Approximate values from a learned model for materials that may not exist.

At the ML-DFT-r2SCAN level, a (10-12)-oriented Y<sub>2</sub>ScN<sub>3</sub> surface (P-3m1, No. 164) (from the bulk band edges) shows an IP of 3.4 eV.
At the ML-r2SCAN+rVV10 level, C30H30O6S2 (C2) (remark: without LO-TO splitting) shows a maximum zone-center phonon frequency (no LO-TO splitting) of 3228 cm⁻¹.
According to ML-DFT-r2SCAN, V<sub>Se</sub><sup>0</sup> in AgGaSnSe<sub>4</sub> (I-4, No. 82) (Se-rich) has an energy of formation of 1.7 eV.
At the ML-RPBE level, a (01-14)-oriented Ga<sub>4</sub>Al<sub>2</sub>O<sub>9</sub> surface (P-3c1, No. 165) shows an E<sub>ad</sub> of H using RPBE of 0.0 eV.
At the ML-r2SCAN+rVV10 level, amorphous Mo89Mg11 oxide (remark: a learned potential made the glass) shows a modulus of elasticity of 43 GPa.
According to ML-DFT-HSE06, Hf on Sm's site in Sm3Au3Bi4 (I-43d) (remark: further charges may be stable; 4f levels left out) has a trap level E<sub>t</sub> − E<sub>v</sub> (0/+) of 0.8 eV.
At the ML-r2SCAN with HSE06 band edges level, La<sub>i</sub> in Li<sub>9</sub>La<sub>2</sub>As<sub>5</sub> (P6<sub>3</sub>mc, No. 186) (remark: further charges may be stable) shows a trap level E<sub>t</sub> − E<sub>v</sub> (0/+) of 1.1 eV.
According to ML-HSE06 + spin-orbit coupling, the InAs<sub>0.875</sub>P<sub>0.125</sub>/In<sub>0.125</sub>Al<sub>0.875</sub>Sb interface, strained to InP (001) (remark: this method failed a lab check) has a conduction-band edge of In<sub>0.125</sub>Al<sub>0.875</sub>Sb above that of InAs<sub>0.875</sub>P<sub>0.125</sub> of 1.0 eV.